Neural-network predictions for possibly hypothetical materials (not calculations)

[ML-HSE06+D3] AuAsS (No. 60): predicted E_gap = 0.76 eV
[ML-r²SCAN+rVV10] a-GaGeS (atomic ratio Ga:Ge:S = 6:54:40) (remark: a learned potential made the glass): ΔE_form = -0.14 eV/atom